crystal; functional; remark; work of interfacial separation [J m-2]
P4/nmm BaZrN2(001) on P63/mmc BN(0001); ML-r²SCAN+rVV10; this method failed a lab check; 0.33
tetragonal AgLaOS(001)/orthorhombic Sc₂S₃(001) interface; ML-r²SCAN+rVV10; this method failed a lab check; 1.15
emplectite BiCuS₂(001)/rock-salt MgO(100) interface; ML-r²SCAN+rVV10; this method failed a lab check; 0.40
hexagonal NbN(101̄0)/tetragonal CaMoO₄(001) interface; ML-r²SCAN+rVV10; this method failed a lab check; 0.67
tetragonal Ta₅Si₃(101)/half-Heusler VFeSb(110) interface; ML-r²SCAN+rVV10; this method failed a lab check; 3.77
tetragonal SrHBr(001)/orthorhombic BaCO₃(100) interface; ML-r²SCAN+rVV10; this method failed a lab check; 0.39
tetragonal Zr₂Si(001)/cubic ScAs(100) interface; ML-r²SCAN+rVV10; this method failed a lab check; 2.65
tetragonal NbP(101)/ferroelectric orthorhombic HfO₂(110) interface; ML-r²SCAN+rVV10; this method failed a lab check; 1.81
Cmcm Nb2B3(010) on C2/c Nb2O5(100); ML-r²SCAN+rVV10; this method failed a lab check; 2.92
rhombohedral HgIn(011̄2)/NaTl-type LiGa(110) interface, fit 3; ML-r²SCAN+rVV10; this method failed a lab check; 1.23
cubic Li₂S(110)/TiSi₂(010) (Fddd) interface; ML-r²SCAN+rVV10; this method failed a lab check; 0.98
rhombohedral Y₂C(0001)/hexagonal Ru(101̄0) interface, fit 4; ML-r²SCAN+rVV10; this method failed a lab check; 3.76
C15 HfMo₂(110)/cubic Y₂Ti₂O₇(110) interface; ML-r²SCAN+rVV10; this method failed a lab check; 2.06
rock-salt TbTe(100)/hexagonal Cr₂AlC(101̄0) interface; ML-r²SCAN+rVV10; this method failed a lab check; 1.27
trigonal HfS₂(0001)/monoclinic CaGa₄O₇(100) interface; ML-r²SCAN+rVV10; this method failed a lab check; 0.52
F-43m InP(110) on C2/m MgTa2O6(001); ML-r²SCAN+rVV10; this method failed a lab check; 0.50
hexagonal BeO(112̄0)/monoclinic Pt₃Si(101̄) interface; ML-r²SCAN+rVV10; this method failed a lab check; 1.02
TiSi2-type RuAl₂(001)/cubic CaO(100) interface; ML-r²SCAN+rVV10; this method failed a lab check; 0.95
P63/mmc YCuO2(11-22) on Pm-3m SrTiO3(100), fit 2; ML-r²SCAN+rVV10; this method failed a lab check; 1.69
fcc Pt(110)/rock-salt HoS(100) interface; ML-r²SCAN+rVV10; this method failed a lab check; 3.84
hexagonal WN(0001)/cubic NdB₆(111) interface; ML-r²SCAN+rVV10; this method failed a lab check; 4.37
rhombohedral Pd₂₀Te₇(112̄0)/L10 NbIr(101) interface; ML-r²SCAN+rVV10; this method failed a lab check; 3.42
orthorhombic CaB₂O₄(101)/tetragonal PrOI(001) interface; ML-r²SCAN+rVV10; this method failed a lab check; 0.24
fcc Al(100)/tetragonal Mo₂B(001) interface, fit 2; ML-r²SCAN+rVV10; this method failed a lab check; 4.45
Pnma PtSi(011) on R-3m NaYS2(0001); ML-r²SCAN+rVV10; this method failed a lab check; 0.59
P3121 AlAsO4(0001) on R-3m Ba3As2O8(0001); ML-r²SCAN+rVV10; this method failed a lab check; 1.40
hexagonal Ti(0001)/tetragonal CuGaTe₂(103) interface; ML-r²SCAN+rVV10; this method failed a lab check; 2.67
tetragonal BiOCl(001)/fluorite CaF₂(111) interface; ML-r²SCAN+rVV10; this method failed a lab check; 0.25
cubic CaO(100)/D03 Fe₃Si(100) interface; ML-r²SCAN+rVV10; this method failed a lab check; 1.40
trigonal Sc₂C(0001)/monoclinic SrSiO₃(111̄) interface; ML-r²SCAN+rVV10; this method failed a lab check; 1.17
R-3m RbTmS2(0001) on F-43m GaAs(100); ML-r²SCAN+rVV10; this method failed a lab check; 0.29
rhombohedral Bi(011̄2)/tetragonal Cu₂HgSiTe₄(001) interface; ML-r²SCAN+rVV10; this method failed a lab check; 0.47